Estimates for ideal, clean interfaces

formula, method, remark, result
ZrSi₂ (001)–Zr (0001) interface, surrogate r2SCAN+rVV10, "this method has passed no lab check, and failed one on pairs that react", work of interfacial separation per unit area 3.91 J m⁻²
PrMg (110)/ZrS₂ (0001), surrogate r2SCAN+rVV10, this method failed a lab check: work of separation, interface separation energy 1.74 J m⁻²
Gd₂BiO₂ (001)/NbC (100), surrogate r2SCAN+rVV10, -, interface separation energy 2.18 J m⁻²
Pd₂B (101)/NiB (010), surrogate r2SCAN+rVV10, -, interface separation energy 3.06 J m⁻²
Ta₂N (101̄0)/TaN (112̄0) (P6̄m2), surrogate r2SCAN+rVV10, -, interface separation energy 4.49 J m⁻²
P4/nmm CaHCl(001) on Fd-3m C(100), surrogate r2SCAN+rVV10, -, interface separation energy 0.59 J m⁻²
HfRu (111)/Ba₃SnO (100), surrogate r2SCAN+rVV10, -, interface separation energy 2.48 J m⁻²
TiO (201̄)/LaS (100), surrogate r2SCAN+rVV10, -, interface separation energy 1.09 J m⁻²
Sn-terminated CaSnO₃ (010)–Cd (0001) interface, surrogate r2SCAN+rVV10, this method failed a lab check: a work of adhesion's change between two substrates, work of interfacial separation per unit area 1 J m⁻²
Fd-3m YPt2(100) on Pm-3m Ni3Si(100), surrogate r2SCAN+rVV10, -, interface separation energy 3.71 J m⁻²
Hf (101̄0)/monoclinic BiVO₄ (111̄), surrogate r2SCAN+rVV10, this method failed a lab check: work of separation, interface separation energy 3.28 J m⁻²
Pm-3m NbIr3(110) on Fm-3m Na2Se(110), surrogate r2SCAN+rVV10, this method failed a lab check: work of separation, interface separation energy 1.63 J m⁻²
La(001) on Hf-ended SrHfO3(010) (orthorhombic perovskite structure), surrogate r2SCAN+rVV10, this method failed a lab check: a work of adhesion's change between two substrates, work of interfacial separation per unit area 1.57 J m⁻²
LuRh₂ (110)/LiGa (110), surrogate r2SCAN+rVV10, -, interface separation energy 2.85 J m⁻²
LuMg (110)/MgO (100), surrogate r2SCAN+rVV10, this method failed a lab check: work of separation, interface separation energy 0.97 J m⁻²
TiAl₃ (112)/BaPdS₂ (010), surrogate r2SCAN+rVV10, this method failed a lab check: work of separation, interface separation energy 1.17 J m⁻²
B-terminated MgB₂ (101̄4)–Sr (001) interface, surrogate r2SCAN+rVV10, "this method has passed no lab check, and failed one on pairs that react", work of interfacial separation per unit area 1.67 J m⁻²
Zr₃GeO₈ (001)/PrN (100), surrogate r2SCAN+rVV10, -, interface separation energy 1.84 J m⁻²
YPt₃ (100)/HfGe₂ (010), surrogate r2SCAN+rVV10, -, interface separation energy 4.07 J m⁻²
Ni (111)/ThCl₄ (101), surrogate r2SCAN+rVV10, this method failed a lab check: work of separation, interface separation energy 0.75 J m⁻²
As₂Te₃ (100)/cubic HfO₂ (110), surrogate r2SCAN+rVV10, -, interface separation energy 0.28 J m⁻²
Fd-3m Co3O4(110) on Fm-3m CaF2(110), surrogate r2SCAN+rVV10, -, interface separation energy 1.19 J m⁻²
Mo-terminated SrMoO₃ (001)–Pb (111) interface, surrogate r2SCAN+rVV10, "this method has passed no lab check, and failed one on pairs that react", work of interfacial separation per unit area 0.98 J m⁻²
NiTe₂ (0001)/NbRu (110), surrogate r2SCAN+rVV10, -, interface separation energy 2.52 J m⁻²
Cmcm V2B3(010) on Cmcm CaTi2O4(001), surrogate r2SCAN+rVV10, -, interface separation energy 3.06 J m⁻²
F-43m DyNiSb(110) on P21/c Sr2B2O5(001), surrogate r2SCAN+rVV10, -, interface separation energy 1.02 J m⁻²
TaN-terminated Ta₂N (101̄1)–RuAl (110) interface, surrogate r2SCAN+rVV10, "this method has passed no lab check, and failed one on pairs that react", work of interfacial separation per unit area 3.35 J m⁻²
NiAs (101̄0)/KI (100), surrogate r2SCAN+rVV10, this method failed a lab check: work of separation, interface separation energy 0.26 J m⁻²
Fm-3m ScS(100) on R-3 BaSnF6(01-12), surrogate r2SCAN+rVV10, this method failed a lab check: work of separation, interface separation energy 1.46 J m⁻²
R-3c Ni3C(01-12) on Fd-3m C(111), surrogate r2SCAN+rVV10, this method failed a lab check: work of separation, interface separation energy 4.98 J m⁻²
LuS (100)/TaC (100), surrogate r2SCAN+rVV10, -, interface separation energy 1.4 J m⁻²
Ta₂C (0001)/NbGa₃ (001), surrogate r2SCAN+rVV10, -, interface separation energy 4.8 J m⁻²